Estimates, from a fitted model

Columns: ML-estimated band gap [electron-volts]; ML-estimated bulk modulus [GPa]
zinc cerium nitride (ZnCeN2) 1.70 147
Cl3CsTe 2.32 12.5
LiP3 1.84 31.6
BaCsCO3F 6.13 41.2
Al0.38In0.62As 1.27 67
Hf0.5Sn1.5SeO3 2.31 94
dysprosium indium selenide (DyIn3Se6) 1.08 49.0
cadmium bismuth thulium telluride (Cd2BiTmTe5) 0.79 35.6